Surrogate-model predictions (not calculations)

ML-HSE06 run on BaMgAl4O8 (Imm2) finished: ion-clamped dielectric constant = 2.80
ML-HSE06, on the structure from r2SCAN run on SmYNi2O5 (C2/c, No. 15) finished: electronic contribution to the relative permittivity at the HSE06 level = 4.52
ML-r²SCAN run on Zn3In2Te6 (Pa-3, No. 205) finished: high-frequency dielectric constant ε∞ (r2SCAN) = 8.5
ML-HSE06 run on ZnSbScTeS3 (P1) finished: ion-clamped dielectric constant = 8.4
ML-HSE06 run on BaZn2TiTaN5 (Cc, No. 9) finished: ion-clamped dielectric constant = 5.78
ML-r2SCAN0 run on Ra3La4O9 (R3, No. 146) finished: ion-clamped dielectric constant = 3.59
ML-r2SCAN and r2SCAN+rVV10 run on BaHfS3 (C222, No. 21) finished: ion-clamped dielectric constant = 7.18
ML-HSE06 run on TlNb13O33 (Pmmm) finished: ion-clamped dielectric constant = 4.38
ML-r²SCAN run on Tl4BaSe7 (Pmn21, No. 31) finished: high-frequency dielectric constant ε∞ (r2SCAN) = 9.4
ML-HSE06 run on AgIn4YSe8 (P-42m, No. 111) finished: ion-clamped dielectric constant = 6.38
ML-r²SCAN run on K2SnO3 (Pnma, No. 62) finished: ion-clamped dielectric constant = 2.95
ML-r2SCAN and r2SCAN+rVV10 run on Cd4Te3Se (R3m, No. 160) finished: ion-clamped dielectric constant = 7.30
ML-HSE06 run on Y2Mg2Sc2Si2S11 (P21, No. 4) finished: ion-clamped dielectric constant = 6.10
ML-HSE06 run on LiZnAlS3 (Cc, No. 9) finished: ion-clamped dielectric constant = 4.33
ML-HSE06 run on Fe2PtO5 (C2/c, No. 15) finished: ion-clamped dielectric constant = 6.74
ML-r2SCAN+U and HSE06 run on Ra2V5Si20P7O9 (P21/c, No. 14) finished: ion-clamped dielectric constant = 8.4
ML-r²SCAN run on NiMgHf2O6 (Pmn21) finished: high-frequency dielectric constant ε∞ (r2SCAN) = 4.36
ML-r2SCAN and r2SCAN+rVV10 run on Mg4Hg4TeSeS6 (R3m) finished: ion-clamped dielectric constant = 6.59
ML-r2SCAN and r2SCAN+rVV10 run on BaAgTe2 (C2/c, No. 15) finished: ion-clamped dielectric constant = 9.9
ML-r2SCAN and r2SCAN+rVV10 run on LiInCl3 (P21/m) finished: ion-clamped dielectric constant = 3.27
ML-r²SCAN run on Cs2CdGeS4 (C2, No. 5) finished: high-frequency dielectric constant ε∞ (r2SCAN) = 3.84
ML-HSE06 run on K2YLuBe2F12 (P-3m1, No. 164) finished: ion-clamped dielectric constant = 1.93
ML-r2SCAN and HSE06 run on Dy2Cu(SO4)2(TeO3)2 (P-1, No. 2) finished: ion-clamped dielectric constant = 3.26
ML-r²SCAN run on Mg16CdHg3S20 (P-3m1) finished: high-frequency dielectric constant ε∞ (r2SCAN) = 5.53